{"formula": "monolayer PdSe2 on Cu(100)", "xc": "ML-r²SCAN+rVV10", "ideal work of separation (unrelaxed) [J m⁻²]": 2.01}